These calculated values have been blurred a little, so none is exact.

The value we adopt for the approximate HSE06 trap level Et − Ev (1+/0) of the Ga_{As}–S_{As} center in ZB GaAs is about 0.5 eV.
According to approximate r2SCAN, the trap level Et − Ev (0/3-) for Al on Zr's site next to C on O's site in HfZrO4 (Pc, an ordered alloy) equals 2.5 eV.
Here the trap level Et − Ev (1+/0) for the Fe_{Ga}–N_{O} center in beta-Ga2O3 is given by approximate r2SCAN as about 1.1 eV.
Going by approximate PBE0, the trap level Et − Ev (2+/1+) for the Zn_{Al}–Vac_{O} center in alpha-Al2O3 (R-3c) should be 1.02 eV.
The table lists the approximate HSE06 trap level Et − Ev (1+/0) for the C_{O}–Hf_{Al} center in α-Al2O3 as about 3.17 eV.
For the Ca_{La}–Vac_{O} center in rhombohedral perovskite LaAlO3, we find the approximate r2SCAN trap level Et − Ev (1+/0) to be about 3.2 eV.
Evaluating the trap level Et − Ev (1+/1-) for Al on Si's site next to interstitial O in diamond cubic Si (Fd-3m) with approximate HSE06 gives 0.60 eV.
For a system consisting of the Hf_{Si}–Vac_{N} center in β-Si3N4, the approximate PBE0 trap level Et − Ev (3+/1+) is about 0.7 eV.
Our approximate PBE0 estimate of the trap level Et − Ev (2-/4-) for the Hf_{Si}–Vac_{Si} center in β-Si3N4 (P6_3/m) (remark: the host may rearrange around Hf_Si–v_Si(-2); Hf_Si–v_Si(-4) may not be converged; Hf_Si–v_Si can rearrange into a lower defect) is 3.30 eV.
As for the C_{N}–Vac_{O} center in Si2N2O (Cmc2_1) (remark: at or just beyond a band edge in HSE06), the trap level Et − Ev (2-/3-) with approximate r2SCAN comes out at 6.33 eV.
The predicted trap level Et − Ev (1+/0) for the B_{Si}–Na_{i} center in α-quartz SiO2 (P3_221), using approximate PBE0, is about 1.6 eV.
For the trap level Et − Ev (0/2-) for the Al_{Si}–H_{i} center in Si2N2O (Cmc2_1), the approximate PBE0 value is 5.35 eV.
Turning to Vac_{Be} in bromellite (BeO), the approximate PBE0 trap level Et − Ev (0/1-) amounts to about 2.20 eV.
Within approximate PBE0, the trap level Et − Ev (5-/7-) for the W_{Hf}–Y_{Zr} center in ordered Hf0.5Zr0.5O2 (Pc, alloy with ordered site occupancy) (remark: some electrons of W_Hf–Y_Zr(-5) may be the host's own; some electrons of W_Hf–Y_Zr(-7) may be the host's own; W_Hf–Y_Zr(-7) may not be converged) comes to about 6.5 eV.
Evaluating the trap level Et − Ev (2+/1+) for Vac_{C} in 3C-SiC (F-43m) with approximate HSE06 gives 1.6 eV.
